Compound, Theory, Remark, Result
MoO2(100) (P21/c)/KNdS2(10-14) (R-3m), ML-r2SCAN+rVV10 with HSE06 band edges, this method failed a lab check; 4f levels left out, Schottky barrier Φ_n 1.45 eV
β-Ga1.75Al0.25O3/β-Al0.75In0.5Ga0.75O3 interface on a (001) β-Al0.5Ga1.5O3 substrate, an ML model of a dielectric-dependent hybrid with spin–orbit coupling, this method failed a lab check, conduction-band offset (β-Al0.75In0.5Ga0.75O3 minus β-Al0.25Ga1.75O3) -0.20 eV
a-Al2O3-ZrO2-TiO2-HfO2 (molar ratio 30.7:32.7:19.6:17), ML-r2SCAN+rVV10, a learned potential made the glass, gravimetric density 4.95 g cm⁻³
1L antimonene/NiAl(110), ML-r2SCAN+rVV10, -, unrelaxed interfacial cleavage energy 1.08 J/m²